Cd3Hf2O7 [Ccce], (001) surface / ML-r2SCAN / filled surface-state level above Ev: 0.224 eV
Lu7MgW4O24 [P1], (001) surface / ML-r2SCAN+U / filled surface-state level above Ev: 0.201 eV
CsTb2CuS4 [Cmcm], (001) surface / ML-r2SCAN / filled surface-state level above Ev: 0.388 eV
(110) Mo1 O6 Ta1 Y2 surface [Fm-3m] / ML-r2SCAN+U / filled surface-state level above Ev: 0.227 eV
(001) Ba3 Mo2 O33 Sc7 Y3 Zn9 surface [P-1] / ML-r2SCAN / filled surface-state level above Ev: 0.241 eV
(01-12) Bi1 Ga1 O6 Sc2 surface [R-3] / ML-r2SCAN+U / filled surface-state level above Ev: 0.184 eV
(0001) scandium sulfate surface [R-3c] / ML-r2SCAN / filled surface-state level above Ev: 0.264 eV
(100) Li1 S3 Sm1 Sr1 surface [Pnma] / ML-r2SCAN / filled surface-state level above Ev: 0.289 eV
(10-14) Al1 F6 Ho1 surface [R-3] / ML-r2SCAN / filled surface-state level above Ev: 1.21 eV
(10-1) Bi4 O12 Zr3 surface [P-1] / ML-r2SCAN / filled surface-state level above Ev: 0.176 eV
TiV2O6 [Amm2], (101) surface / ML-r2SCAN+U / filled surface-state level above Ev: 0.241 eV
(100) Al1 Na1 O6 Si2 surface [C2/c] / ML-r2SCAN / filled surface-state level above Ev: 0.83 eV
(210) Li1 O6 P2 Rb1 surface [Fdd2] / ML-r2SCAN / filled surface-state level above Ev: 1.20 eV
BaSr(CO3)2 [P21/m], (001) surface / ML-r2SCAN / filled surface-state level above Ev: 0.318 eV
Mg2TaN3 [C2/m], (101) surface / ML-r2SCAN / filled surface-state level above Ev: 0.123 eV
(100) samarium oxyfluoride surface [Pnma] / ML-r2SCAN / filled surface-state level above Ev: 0.301 eV